# Predictions of a model fitted to DFT for real and hypothetical materials (not calculations)

## FeMoS<sub>2</sub>O<sub>8</sub> in P2<sub>1</sub>/m
ML-r²SCAN+U shifted to the HSE06 gap results
ideal PCE at 0.5 μm absorber thickness (direct transitions only): 1.3 %

## TlCeSiS<sub>4</sub> in P2<sub>1</sub>
ML-r²SCAN+rVV10 shifted to the HSE06 gap results
ideal PCE at 0.5 μm absorber thickness (direct transitions only): 1.7 %